Surrogate-model predictions

* baddeleyite-type hafnium oxide, pair made of a Ni interstitial and a Re dopant on a Hf site (Ni(i)–Re(Hf)): ML-HSE06 Eb for Re(Hf)^{0} + Ni(i)^{0} -> (Re(Hf)–Ni(i))^{0} (isolated defects minus complex) 0.61 eV